Sc/AlGaN2(0001) stack | ML-r2SCAN with HSE06 band edges (remark: this method failed a lab check) | electron barrier 1.55 eV
MgIr2/Ge(110) stack | ML-r2SCAN with HSE06 band edges (remark: this method failed a lab check) | electron barrier 0.56 eV
BeAu/N-terminated diamond(100) stack | ML-r2SCAN with HSE06 band edges (remark: this method failed a lab check) | electron barrier 3.41 eV
MoP/Si(110) stack, with interfacial Se | ML-r2SCAN with HSE06 band edges (remark: this method failed a lab check) | electron barrier 0.27 eV
La3Sn7 on GaN(10-10) | ML-r2SCAN with HSE06 band edges (remark: this method failed a lab check) | electron barrier 0.97 eV
PdCu3/c-BN(001) stack | ML-r2SCAN with HSE06 band edges (remark: this method failed a lab check) | electron barrier 3.55 eV
Sc3FeC4/SiGe(110) stack | ML-r2SCAN with HSE06 band edges (remark: this method failed a lab check) | electron barrier 0.59 eV
PtSn2/Si(100) stack | ML-r2SCAN with HSE06 band edges (remark: this method failed a lab check) | electron barrier 0.69 eV
ScNi2/ZnSe(110) stack | ML-r2SCAN with HSE06 band edges (remark: this method failed a lab check) | electron barrier 0.56 eV
CoZn13/ZnO(0001) stack | ML-r2SCAN with HSE06 band edges (remark: this method failed a lab check) | electron barrier 0.03 eV
Ta2Ni/O-terminated diamond(100) stack | ML-r2SCAN with HSE06 band edges (remark: this method failed a lab check) | electron barrier 3.00 eV
α-FeSi2 on GaN(0001) | ML-r2SCAN with HSE06 band edges (remark: this method failed a lab check) | electron barrier 0.74 eV
YRh5 on diamond(110) | ML-r2SCAN with HSE06 band edges (remark: this method failed a lab check) | electron barrier 4.08 eV
TiSi/SiGe(110) stack | ML-r2SCAN with HSE06 band edges (remark: this method failed a lab check) | electron barrier 0.61 eV
ReB2/Si(100) stack, with interfacial S | ML-r2SCAN with HSE06 band edges (remark: this method failed a lab check) | electron barrier 0.36 eV
Zr2Pd on Ge(001) | ML-r2SCAN with HSE06 band edges (remark: this method failed a lab check) | electron barrier 0.42 eV